Approximate values from a learned model for known or invented materials (not first-principles results).

Within ML-r²SCAN, Li2Tb2TiF12 (P-4, No. 81) (at T = 300 K) is found to have a lattice thermal conductivity κ_pure of isotopically pure material of 2.33 W/(m K). Dy2In4Ga15Co3Ni21 (Pmm2, No. 25) was studied in ML-r²SCAN, where its modulus of rigidity (G) equals 63 GPa. the CdS/In0.25Al0.4375Ga0.3125As0.25P0.3125Sb0.4375 heterojunction (substrate: GaAs0.5625P0.4375(001)) was studied in ML-HSE06+SOC (remark: this method failed a lab check), where its barrier height for electrons going from the first layer to the second layer equals 0.70 eV. Within an ML model of the study of a defect (r²SCAN, against HSE06's band edges), Sr on Rb's site in RbZn4As3 (P4/mmm) (remark: further charges may be stable) is found to have a formation energy of the defect with the Fermi level at mid-gap, under growth conditions that favour it of 0.54 eV.